Ra-Pt-Zn compound Ra₆PtZn₅ (No. 65) by ML-DFT (r2SCAN) -> estimated energy gap including spin-orbit interaction 0.00 eV
Ge₂La₆SiTe₃ (No. 12) by ML-hybrid DFT (HSE06) -> estimated energy gap including spin-orbit interaction 0.03 eV
Rb2NaAs (Cmcm) by ML-r2SCAN+rVV10 -> estimated energy gap including spin-orbit interaction 0.55 eV
AtBa₂F₇Zn₂ (No. 2) by ML-hybrid DFT (HSE06) -> estimated energy gap including spin-orbit interaction 3.49 eV
Ag₄AuCaLaSb (No. 187) by ML-DFT (r2SCAN) -> estimated energy gap including spin-orbit interaction 0.00 eV
rhodium hafnium silicide Rh₂HfSi (No. 139) by ML-DFT (r2SCAN) -> estimated energy gap including spin-orbit interaction 0.00 eV
lanthanum silver selenide LaAgSe₂ (No. 19) by ML-hybrid DFT (HSE06) -> estimated energy gap including spin-orbit interaction 2.13 eV
AsGa₃Ge₂O₁₄Sr₃ (No. 150) by ML-hybrid DFT (HSE06) -> estimated energy gap including spin-orbit interaction 4.91 eV
strontium beryllium phosphide SrBe₂P₂ (No. 139) by ML-hybrid DFT (HSE06) -> estimated energy gap including spin-orbit interaction 1.13 eV
vanadium manganese boride V₁₁Mn₄B₂₀ (No. 71) by ML-DFT (r2SCAN) -> estimated energy gap including spin-orbit interaction 0.01 eV
bismuth protactinium oxide BiPaO₄ (No. 63) by ML-hybrid DFT (HSE06) -> estimated energy gap including spin-orbit interaction 3.40 eV
CdF₈O₂V₂ (No. 2) by ML-r2SCAN+rVV10 -> estimated energy gap including spin-orbit interaction 3.71 eV
Hf-Pu-Pt compound Hf₃PuPt₁₂ (No. 123) by ML-DFT (r2SCAN) -> estimated energy gap including spin-orbit interaction 0.00 eV
As₂O₁₁Si₄ (No. 1) by ML-GW (G₀W₀@r2SCAN) -> estimated energy gap including spin-orbit interaction 7.62 eV
Ga₂O₆PSr (No. 5) by ML-hybrid DFT (HSE06) -> estimated energy gap including spin-orbit interaction 4.44 eV
cesium potassium tantalum selenide CsK₂TaSe₄ (No. 166) by ML-DFT (r2SCAN) -> estimated energy gap including spin-orbit interaction 2.39 eV